Q: What does ML-DFT-r2SCAN give for TiCo$_4$Bi$_5$ [P4/mmm, No. 123]?
A: The K$_0$ is 54 GPa.

Q: What does ML-r2SCAN+rVV10 give for non-crystalline In–Zn–Sn–Ga–O (25.5 at.% In, 7.7 at.% Zn, 5.7 at.% Sn, 1.6 at.% Ga and 59.6 at.% O) (remark: a learned potential made the glass)?
A: The per-atom formation energy is -1.75 eV atom⁻¹.

Task: estimate the ML-DFT-r2SCAN result for neutral V$_{Na}$ in Na$_5$Pt$_4$Zn$_4$ [I4/m, No. 87] (Na-rich chemical potentials).
Answer: energy of formation 1.12 eV

Task: estimate the ML-r2SCAN+U result for Sc$_4$V$_2$O$_9$ [P4$_1$, No. 76] (at T = 300 K).
Answer: isotope-pure lattice thermal conductivity (LTC) 7.1 W/mK

Task: estimate the ML-DFT-r2SCAN result for the amorphous SiO$_2$/HfO$_2$ interface modified by an oxide layer of 75 at.% W and 25 at.% Be on a cation basis (remark: a learned potential made the glass; this method failed a lab check; the HfO2 is largely crystalline).
Answer: Vth change -0.082 V

Q: What does ML-DFT-r2SCAN give for a dilute Cu solute in Cr [Im-3m]?
A: The solution enthalpy referenced to the pure solute element is 0.90 eV.

Task: estimate the ML-r2SCAN+rVV10 result for the MgAlSbTe (11$\bar{2}$0) surface [R3m, No. 160].
Answer: E$_{vac}$ − E$_{VBM}$ 5.39 eV

Q: What does ML-DFT-r2SCAN give for non-crystalline Si–Mg–O–N (33.9 at.% Si, 3.4 at.% Mg, 45.8 at.% O and 16.9 at.% N) (remark: a learned potential made the glass)?
A: The estimated E$_g$ (with band tails) is 3.75 eV.

Task: estimate the ML-r2SCAN+rVV10 result for Ag(111) on YTaO4(−111) (M′-fergusonite structure) (remark: this method failed a lab check).
Answer: work of separation (WoS) 0.60 J/m^2

Q: What does ML-r2SCAN+U+rVV10 give for Mg4NiO5 [Ama2]?
A: The estimated energy gap is 3.60 eV.

Q: What does ML-DFT-PBEsol give for the (0001) surface of Ca12ScAgSb16 [P63mc]?
A: The surface energy is 0.54 J/m^2.

Q: What does ML-DFT-r2SCAN give for AgOF6 [Fm-3m] (remark: without LO-TO splitting)?
A: The ω$_{max}$(Γ) is 860 cm^-1.